Machine-learning estimates, not calculations

ML-estimated r2SCAN+rVV10 run on film of MoTe2(001) (P21/m) on CsS(101) (Immm) (remark: this method failed a lab check: work of separation) finished: W_sep = 0.26 J m-2
ML-estimated r2SCAN+rVV10 run on CuZn(110) in contact with Hf-terminated SrHfO3(010) (orthorhombic perovskite structure) (remark: this method failed a lab check: a work of adhesion's change between two substrates) finished: W_sep = 1.13 J m-2
ML-estimated r2SCAN+rVV10 run on film of MoC(11-20) (P-6m2) on Si2N2O(100) (Cmc21) (remark: this method failed a lab check: work of separation) finished: W_sep = 3.11 J m-2
ML-estimated r2SCAN+rVV10 run on Li(110) in contact with TaN-terminated Ta2N(11−21) (ε-Fe2N structure) (remark: this method has passed no lab check, and failed one on pairs that react) finished: W_sep = 2.24 J m-2